Approximate values from a learned model for possibly hypothetical materials (not first-principles results)

elemental ruthenium (Ru) [P6₃/mmc], dilute solid solution of germanium by ML-r2SCAN => heat of solution from its element 0.22 eV